The following values are all machine-learning estimates of the named functional's results, rather than calculations or measurements. Some random noise has been added.

For the interstitial detachment energy (cost of moving the added interstitial far from the cluster, all species neutral) for the complex formed when interstitial N joins a complex of one vacancy and four As on adjoining lattice sites in germanium, the ML-HSE06 value is 0.4 eV.
With exchange and correlation described by ML-HSE06, the capture energy (drop in energy on adding one neutral interstitial to the neutral cluster) for the Zr_i defect trapped by a single Se3V defect in diamond-cubic Ge (Fd-3m) is 2.61 eV.
We report the ML-r2SCAN segregation energy (dopant energy at the best interface site minus that inside the semiconductor) for interstitial Cr at the interface of HfRh (relaxed from COD 1522742) on silicon(111) (remark: an idealized interface) as -2.3 eV.
Result for a substitutional As atom in the interfacial region of scandium tantalate/SiGe(100) (remark: an idealized interface; a learned potential made the glass), ML-r2SCAN level, bulk-to-interface transfer energy (dopant energy at the best interface site minus that in the semiconductor): 0.0 eV.
We report the ML-r2SCAN dopant segregation energy (positive if the dopant prefers the semiconductor interior to every interface site) for the Hf<sub>2</sub>Au/silicon(110) heterointerface hosting Bi substituting for Si (remark: an idealized interface) as -1.7 eV.
For a film of gold(001) on baddeleyite-type hafnium oxide (111) with 4.1 atoms of S per square nanometre at the interface (remark: this method failed a lab check: a work of adhesion's change between two substrates), ML-r2SCAN+rVV10 gives the work of separation (relaxed separated slabs minus the joined interface, per unit area, with the impurity on its preferred side) as 0.6 J m⁻².
In the case of Fe on Ge's site next to interstitial Zr in zinc-blende SiGe (F-43m, an ordered alloy), the pairing energy for neutral defects (energy released on pairing) from ML-HSE06 is 2.25 eV.
When a vacancy of Ge next to Sr on Ge's site in rutile GeO2 (P42/mnm) is treated with ML-HSE06, the binding energy (positive if they attract) (between neutral defects) is 1.84 eV.
